Formula  Theory  Free energy of segregation to grain boundaries [eV]
H-doped Ru at 800 K  ML-DFT-r2SCAN  -0.49
Ta-doped Al at 500 K  ML-DFT-r2SCAN  -0.32
Ru solute in hcp Co at 750 K  ML-DFT-r2SCAN  -0.20
Pb-doped Rh at 600 K  ML-DFT-r2SCAN  -0.88